| Formula | Method | Remark | Formation energy per atom [eV atom⁻¹] |
|---|---|---|---|
| melt-quenched amorphous Nb$_{17.8}$Ti$_{7.4}$Ta$_{4.4}$O$_{70.4}$ | ML-r2SCAN+rVV10 | a learned potential made the glass | -2.97 |